Ca<sub>4</sub>Ag<sub>4</sub>Al (space group No. 8) | ML-DFT-r2SCAN | ħω_p 3.27 eV
Sr<sub>2</sub>LaIrO<sub>6</sub> (space group No. 14) | ML-DFT-r2SCAN | modulus of elasticity in shear 44.4 GPa
FeSi<sub>3</sub>Pt<sub>4</sub> (space group No. 139) | ML-DFT-r2SCAN | compression modulus 203 GPa
Hf<sub>5</sub>W<sub>3</sub>O<sub>19</sub> (space group No. 5), V<sub>O</sub> defect, in the growth that favours it most | ML-r2SCAN with HSE06 band edges (remark: further charges may be stable) | midgap formation energy -0.53 eV
ZrCoNi<sub>2</sub>GeAs<sub>6</sub> (space group No. 115) | ML-DFT-HSE06 | estimated E<sub>gap</sub> 0.00 eV
Li<sub>4</sub>Ca<sub>2</sub>SrSi<sub>2</sub>N<sub>6</sub> (space group No. 12), (2 0 -1)-oriented surface, from the bulk band edges | ML-DFT-HSE06 | ionisation energy 3.40 eV
IrTe<sub>2</sub>/ML ZrNCl junction | ML-r2SCAN+rVV10 with HSE06 band edges (remark: this method failed a lab check) | electron Schottky barrier 0.45 eV
a-HfBaBON (30.1 at.% Hf, 5.1 at.% Ba, 1.1 at.% B, 57.4 at.% O and 6.4 at.% N) | ML-r2SCAN with HSE06's shift (remark: a learned potential made the glass; this method failed a lab check) | estimated optical band gap (Tauc) 4.40 eV
BaV<sub>2</sub>TeO<sub>8</sub> (space group No. 14), W<sub>V</sub> defect | ML-r2SCAN with HSE06 band edges (remark: further charges may be stable) | (0/+) defect level above the top of the valence band 2.46 eV
In0.8125Ga0.1875P/In0.25Ga0.75Sb on InP(001) | ML-HSE06 with spin–orbit coupling (remark: this method failed a lab check) | electron barrier from the first layer into the second layer 0.35 eV
a-P<sub>0.8</sub>Dy<sub>0.2</sub>O<sub>1.67</sub>N<sub>0.42</sub>–ML MoS<sub>2</sub> interface | ML-r2SCAN with hybrid band edges (remark: a learned potential made the glass; this method failed a lab check; 4f levels left out) | conduction band discontinuity (barrier for electrons) 3.13 eV
Cs<sub>2</sub>CaV<sub>4</sub>O<sub>12</sub> (space group No. 123) | ML-DFT-r2SCAN | hole effective mass 4.1 m_e
Ho<sub>2</sub>InTe (space group No. 63), neutral V<sub>In</sub> defect, In-rich | ML-r2SCAN+rVV10 | formation energy 2.67 eV
SrBi4As8Ru4 (space group Fm-3m) | ML-DFT-r2SCAN | compression modulus 103 GPa
SrRhAl<sub>4</sub>Si<sub>2</sub> (space group No. 123) | ML-DFT-r2SCAN | formation energy per atom -0.58 eV atom⁻¹
amorphous silicon zinc tin oxide (Zn/(Si+Zn+Sn) = 0.4, Sn/(Si+Zn+Sn) = 0.11) | ML-r2SCAN+rVV10 (remark: a learned potential made the glass) | formation energy relative to the pure elements -2.36 eV atom⁻¹